Estimates, from a fitted model

# ML-estimated band gap [electron volts]; ML-estimated dielectric constant ε_∞; ML-estimated bulk modulus [gigapascals]; ML-estimated thermal conductivity [W m⁻¹ K⁻¹]; ML-estimated heat of formation [eV/atom]
SrZnSnSe₄: 2.13 6.0 32.1 0.85 -1.08
OsSe₀.₈O₁.₂: 0.77 13.9 207 15.2 -0.72
K₀.₉₆Rb₀.₀₄TaCu₂Se₄ (Ama2): 2.15 5.4 23.0 1.16 -0.81
Sr₂LaTaO₆ (P2₁/c): 4.53 4.10 130 1.90 -3.43
Sr1.2068Ba0.5172H2.447Cl: 3.45 3.72 36.0 1.72 -1.32
Ag₁₃Ge₃WS₁₆: 1.83 6.2 44.3 0.354 -0.29
LiNb3(SeO6)2: 3.60 4.53 63 1.64 -2.15
NaLaIn₄S₈: 2.06 6.6 59 1.10 -1.13
Sr₀.₆₄Pb₀.₃₆S: 2.15 6.7 50 1.19 -1.73
Rb4MnAs2Se8 (P-1): 1.53 4.94 16.9 0.72 -0.80
BiS₀.₈O₀.₂I: 1.39 9.5 25.8 0.64 -0.49
Zn₀.₄₆Cd₀.₅₄WO₄: 3.82 4.47 140 2.50 -2.04
Na₃ErSb₂O₉ (P6₃/mmc): 3.77 3.13 89 2.62 -2.23
Rb2NaGdCl6 (Fm-3m): 5.84 2.64 21.8 0.98 -2.43
Co₂BaO₄: 1.22 4.68 98 3.88 -1.87
Al₂TeS₄: 2.48 6.2 23.5 1.55 -0.94
LuInCu₂Se₅: 1.18 8.1 48.8 1.14 -0.86
NbRe₀.₇Mn₀.₃S₄: 1.06 13.5 51 8.4 -0.92
B₂H₂PbS₂N₂Cl₂: 3.14 3.93 20.2 1.22 -0.71
CdAl₄Sb₄S: 1.47 9.2 56 4.37 -0.38
LaLiZnP₂: 0.93 10.9 68 3.10 -1.07
RbSmCdTe₃: 1.75 6.5 20.7 0.76 -1.21
Y₄GaSbTe₉: 0.54 11.1 44.6 0.63 -1.16
Ba₄Na₀.₅Ag₀.₅Al₂B₈Cl₃O₁₈: 4.89 2.77 66 2.00 -2.91